Estimates, from a fitted model

Columns: ML-estimated elastic constant C11 [gigapascals]; ML-estimated atomic volume [Å³ per atom]; ML-estimated volume modulus [GPa]
YbTiV, 100 20.8 62
dinickel germanide (Ni2Ge), 230 11.61 178
Ba2Lu17, 65 31.5 38.2
V3Ni3Bi4, 120 18.91 76
ordered Cs0.5K0.5Br, 33 40.1 14.2
TbTlIr, 160 21.3 108
MgHg3Te4, 54 33.3 39.1
Cr0.99Sr0.01CO3, 300 9.57 120
LiSe3Cl13, 18 27.1 10.4
LiI0.94Br0.06O3, 76 13.68 36.8
BaZn, 39 34.8 20.6
Cr3Bi7, 73 25.5 49.0
Pd5AuP, 220 15.03 171
Al0.8Co6.2568Ta0.0632W0.88, 290 11.59 214
Al0.25In0.75Ga4As5, 110 23.4 71
KP3I10, 19 39.6 10.3